## NbCo5 [F-43m]
ML-r2SCAN results
plasmonic quality −ε1/ε2 at 633 nm: 0.1

## Ga4 Ni3 Pt1 Y2 [I-4m2]
ML-r2SCAN results
plasmonic quality −ε1/ε2 at 633 nm: 0.5

## Au2 Ga4 Ge2 Pd1 Sc6 [C2/m]
ML-r2SCAN results
plasmonic quality −ε1/ε2 at 633 nm: 0.0

## Ca1 Ga4 Hf6 [P-6m2]
ML-r2SCAN results
plasmonic quality −ε1/ε2 at 633 nm: 0.0

## Mg2 Ni2 Y5 [P4/nbm]
ML-r2SCAN results
plasmonic quality −ε1/ε2 at 633 nm: 0.3

## Ga1 Hf7 La2 [P-4m2]
ML-r2SCAN results
plasmonic quality −ε1/ε2 at 633 nm: 0.2

## Ca2 Ir2 Pt1 [Immm]
ML-r2SCAN results
plasmonic quality −ε1/ε2 at 633 nm: 0.0

## LaAu2Al3 [C2/m]
ML-r2SCAN results
plasmonic quality −ε1/ε2 at 633 nm: 0.1

## Mg7 Sc2 [Cmcm]
ML-r2SCAN results
plasmonic quality −ε1/ε2 at 633 nm: 0.7

## Ag6 Ge5 [C2/m]
ML-r2SCAN results
plasmonic quality −ε1/ε2 at 633 nm: 0.8

## Ag1 Ga3 Mn2 Pt1 Zn3 [P3m1]
ML-r2SCAN results
plasmonic quality −ε1/ε2 at 633 nm: 0.2

## Co3 In2 Ni3 [P4/mmm]
ML-r2SCAN results
plasmonic quality −ε1/ε2 at 633 nm: 0.5

## Ag1 Ga1 La2 [Fm-3m]
ML-r2SCAN results
plasmonic quality −ε1/ε2 at 633 nm: 0.1

## Nb2V3P [R-3m]
ML-r2SCAN results
plasmonic quality −ε1/ε2 at 633 nm: 0.1

## Sr6RhAl [P-31c]
ML-r2SCAN results
plasmonic quality −ε1/ε2 at 633 nm: 0.8

## Cu2 Rh1 Sb1 [P4/mmm]
ML-r2SCAN results
plasmonic quality −ε1/ε2 at 633 nm: 0.2

## In3 Zr1 [P6_3/mmc]
ML-r2SCAN results
plasmonic quality −ε1/ε2 at 633 nm: 0.0

## Pt10 Si2 Sn1 Zn1 [P-3]
ML-r2SCAN results
plasmonic quality −ε1/ε2 at 633 nm: 0.0

## Mo3 Pd1 Rh3 Sn3 [P3m1]
ML-r2SCAN results
plasmonic quality −ε1/ε2 at 633 nm: 0.0

## Mg2 Zn3 [Cmce]
ML-r2SCAN results
plasmonic quality −ε1/ε2 at 633 nm: 0.9

## Fe3 Si2 [R-3m]
ML-r2SCAN results
plasmonic quality −ε1/ε2 at 633 nm: 0.0

## Hf3 Nd1 Se6 [Amm2]
ML-r2SCAN+rVV10 results
plasmonic quality −ε1/ε2 at 633 nm: 0.0

## Pt1 Sn14 [P4_2/mnm]
ML-r2SCAN results
plasmonic quality −ε1/ε2 at 633 nm: 0.8

## Nd2 Se1 Te1 [R-3]
ML-r2SCAN+rVV10 results
plasmonic quality −ε1/ε2 at 633 nm: 0.6